Machine-learning estimates, not calculations

When cubic ThRh<sub>3</sub>(111)/monoclinic ZnWO<sub>4</sub>(110) is calculated with surrogate r²SCAN+rVV10 (remark: this method failed a lab check: work of separation), the work of separation per unit area is 1.9 J/m².

We ran surrogate r²SCAN+rVV10 on the PtCoO<sub>2</sub>(11−20)–Al(111) interface (remark: this method has passed no lab check, and failed one on pairs that react) and found that its interface separation energy is 3.3 J/m².

When cubic Ir(110)/orthorhombic Y<sub>4</sub>C<sub>5</sub>(010) is calculated with surrogate r²SCAN+rVV10, the work of separation per unit area is 5.1 J/m².

We ran surrogate r²SCAN+rVV10 on Ta(110) on OsO2(101) (rutile structure) (remark: this method has passed no lab check, and failed one on pairs that react) and found that its interface separation energy is 5 J/m².

We ran surrogate r²SCAN+rVV10 on orthorhombic BaTiO<sub>3</sub>(010)/trigonal Si<sub>3</sub>N<sub>4</sub>(10-10) and found that its work of separation per unit area is 2.5 J/m².

When cubic VFeSb(100)/cubic CoAl<sub>2</sub>O<sub>4</sub>(100) is calculated with surrogate r²SCAN+rVV10, the work of separation per unit area is 2.4 J/m².

We ran surrogate r²SCAN+rVV10 on hexagonal Ru<sub>2</sub>B<sub>3</sub>(10-11)/hexagonal Ti<sub>2</sub>GaN(0001) and found that its work of separation per unit area is 5.7 J/m².

We ran surrogate r²SCAN+rVV10 on rhombohedral TlBiTe<sub>2</sub>(0001)/monoclinic PbTi<sub>3</sub>O<sub>7</sub>(101) and found that its work of separation per unit area is 0.4 J/m².

We ran surrogate r²SCAN+rVV10 on monoclinic Bi<sub>2</sub>In<sub>4</sub>S<sub>9</sub>(100)/cubic AlAs(110) and found that its work of separation per unit area is 0.8 J/m².

When cubic LaSn<sub>3</sub>(100)/tetragonal Ag<sub>2</sub>ZnSnS<sub>4</sub>(001) is calculated with surrogate r²SCAN+rVV10 (remark: this method failed a lab check: work of separation), the work of separation per unit area is 1.3 J/m².

When the AlN(11−20)–Sr(001) interface is calculated with surrogate r²SCAN+rVV10 (remark: this method failed its lab check), the interface separation energy is 1.2 J/m².

We ran surrogate r²SCAN+rVV10 on cubic Cu<sub>3</sub>Au(111)/rhombohedral TlBiTe<sub>2</sub>(01-12) (remark: this method failed a lab check: work of separation) and found that its work of separation per unit area is 1.3 J/m².

When W(110) [Pm-3n]/cubic ScAl<sub>3</sub>(110) is calculated with surrogate r²SCAN+rVV10, the work of separation per unit area is 4.2 J/m².

We ran surrogate r²SCAN+rVV10 on P63/mmc Ti3Al(0001) on I4/mcm Ta2Si(112) and found that its work of separation per unit area is 4.5 J/m².

When orthorhombic YSi(010)/orthorhombic W<sub>2</sub>C(010) is calculated with surrogate r²SCAN+rVV10, the work of separation per unit area is 3 J/m².

We ran surrogate r²SCAN+rVV10 on rhombohedral Ni<sub>3</sub>C(01-12)/cubic PrB<sub>6</sub>(111) and found that its work of separation per unit area is 3.2 J/m².

We ran surrogate r²SCAN+rVV10 on Fm-3m SnF3(111) on Pnma SrCO3(001) and found that its work of separation per unit area is 0.9 J/m².

We ran surrogate r²SCAN+rVV10 on orthorhombic CuSe<sub>2</sub>(001)/trigonal Ti<sub>3</sub>O(0001) and found that its work of separation per unit area is 4.2 J/m².

When orthorhombic TaNi<sub>3</sub>(001)/orthorhombic Cu<sub>3</sub>Al(021) is calculated with surrogate r²SCAN+rVV10, the work of separation per unit area is 4.3 J/m².

We ran surrogate r²SCAN+rVV10 on cubic SrTl(100)/tetragonal Ba<sub>3</sub>In<sub>2</sub>O<sub>6</sub>(001) (remark: this method failed a lab check: work of separation) and found that its work of separation per unit area is 1.5 J/m².

We ran surrogate r²SCAN+rVV10 on tetragonal ZnCN<sub>2</sub>(110)/orthorhombic Ba<sub>2</sub>ZnAs<sub>2</sub>(110) and found that its work of separation per unit area is 0.7 J/m².

When I4/mcm CuAl2(101) on Pm-3m LiTl(110) is calculated with surrogate r²SCAN+rVV10, the work of separation per unit area is 1.5 J/m².

We ran surrogate r²SCAN+rVV10 on tetragonal W<sub>5</sub>Si<sub>3</sub>(101)/tetragonal Mo<sub>5</sub>Ge<sub>3</sub>(101) and found that its work of separation per unit area is 5.2 J/m².

When the WSi<sub>2</sub>(101)–AgMg(110) interface is calculated with surrogate r²SCAN+rVV10 (remark: this method has passed no lab check, and failed one on pairs that react), the interface separation energy is 2.2 J/m².

We ran surrogate r²SCAN+rVV10 on hexagonal NiSb(0001)/hexagonal BeO(10-10) (remark: this method failed a lab check: work of separation) and found that its work of separation per unit area is 1.1 J/m².

When Pnma Sr2Ge(010) on I4122 CdAs2(100) is calculated with surrogate r²SCAN+rVV10, the work of separation per unit area is 1.5 J/m².

When tetragonal Ba<sub>2</sub>CaWO<sub>6</sub>(110)/tetragonal PbClF(001) is calculated with surrogate r²SCAN+rVV10, the work of separation per unit area is 0.7 J/m².

We ran surrogate r²SCAN+rVV10 on cubic C(100)/monoclinic SrAl<sub>4</sub>O<sub>7</sub>(001) and found that its work of separation per unit area is 2.5 J/m².

When cubic ZrN(100)/TaN(10-10) [P-6m2] is calculated with surrogate r²SCAN+rVV10, the work of separation per unit area is 2.2 J/m².

When P63/mmc Nb2AlC(0001) on Pn-3m Cu2O(111) is calculated with surrogate r²SCAN+rVV10 (remark: this method failed a lab check: work of separation), the work of separation per unit area is 4.5 J/m².

We ran surrogate r²SCAN+rVV10 on cubic Cu<sub>3</sub>VS<sub>4</sub>(110)/orthorhombic NdRhO<sub>3</sub>(100) and found that its work of separation per unit area is 1.4 J/m².

When tetragonal V<sub>3</sub>B<sub>2</sub>(100)/tetragonal ZnSiAs<sub>2</sub>(101) is calculated with surrogate r²SCAN+rVV10 (remark: this method failed a lab check: work of separation), the work of separation per unit area is 2.7 J/m².